According to ML-r2SCAN+rVV10 with HSE06 band edges, the trigonal Pr₂O₂S(0001)/trigonal Ho₂O₂Se(0001) interface (remark: 4f levels left out) has a valence-band edge of Pr₂O₂S above that of Ho₂O₂Se of -1.24 eV.

According to ML-r2SCAN+rVV10 with HSE06 band edges, C2/m SrBi2O4(100) on Pnma BiCuS2(001) has a valence-band edge of SrBi₂O₄ above that of BiCuS₂ of -0.37 eV.

According to ML-r2SCAN+rVV10 with HSE06 band edges, the cubic PbTe(100)/tetragonal Ca₄As₂O(001) interface has a valence-band edge of PbTe above that of Ca₄As₂O of 0.28 eV.

At the ML-r2SCAN+rVV10 with HSE06 band edges level, the orthorhombic RuSb₂(010)/rhombohedral Al₂O₃(011̄2) interface shows a valence-band edge of RuSb₂ above that of Al₂O₃ of 3.19 eV.